Calculated results with some random noise added

1. Hf0.5Zr0.5O2 in hafnia's polar orthorhombic form, with Hf and Zr in alternate (001) planes, La on Hf's site next to Y on Zr's site: approximate HSE06 (remark: the host may rearrange around La_Hf–Y_Zr(+2); the host may rearrange around La_Hf–Y_Zr(+1)) +2/+1 transition level relative to the CBM (downward) 5.2 eV
2. A-type La2O3, Al_La-Al_La complex: approximate HSE06 CBM-referenced depth of ε(+1/0) 4.28 eV
3. diamond cubic Si (Fd-3m), Se_Si-V_Si pair: approximate HSE06 distance of the +1/0 level below the conduction band 0.5 eV
4. beta-Si3N4, nearest-neighbour configuration of Si substituting for N and P on the Si sublattice: approximate HSE06 (remark: P_Si–Si_N(0) can rearrange into a lower defect; P_Si–Si_N(-1) can rearrange into a lower defect; P_Si–Si_N can rearrange into a lower defect) ε(0/-1) measured down from the conduction band edge 3.08 eV